# Properties predicted by machine learning for materials that may not exist

With ML-r2SCAN meta-GGA, we obtain for Na5Zr12Ta27Al2Bi8 (I4/mmm) a hyperbolic spectral bandwidth Δ(ħω) of 0.000 eV.

Calculations on Sn4S3 (Pnnm) with ML-r²SCAN + SOC yield an Eg (r2SCAN+SOC) of 0.48 eV.